Estimates, from a fitted model

The ML-estimated thermal conductivity of Li2ZrSeO6 is generally given as 3.93 W/(m K).

Rh3Cu2S2 has an ML-estimated room-temperature thermal conductivity of approximately 4.91 W/(m K).